Rough figures, taken from calculations and perturbed at random

{"formula": "α-GaN", "case": "interstitial gallium beside an indium atom occupying a gallium site", "xc": "approximate HSE06", "remark": "the host may rearrange around In_Ga–Ga_i(-1)", "binding energy (positive if they attract) (In_Ga(0) + Ga_i(+1) + 2 e⁻ → In_Ga–Ga_i(-1)) [eV]": 0.7}
{"formula": "monoclinic HfO2", "sg": "P21/c", "case": "complex of Ca substituting for Hf and a Sn_Hf substitution", "xc": "approximate HSE06", "remark": "the host may rearrange around Ca_Hf–Sn_Hf(0); the host may rearrange around Ca_Hf(0)", "pair binding energy (Ca_Hf(0) + Sn_Hf(0) → Ca_Hf–Sn_Hf(0)) [eV]": -0.02}
{"formula": "α-quartz SiO2", "case": "nearest-neighbour configuration of a single P atom replacing Si and the F interstitial", "xc": "approximate HSE06", "remark": "P_Si–F_i(0) is lower with its parts further apart; F_i can rearrange into a lower defect", "binding energy of the neutral pair [eV]": 5.93}
{"formula": "silicon", "case": "one Zn atom in place of a host Si atom directly beside the Sn-on-Si substitution", "xc": "approximate HSE06", "binding energy (positive if they attract) (between neutral defects) [eV]": 0.71}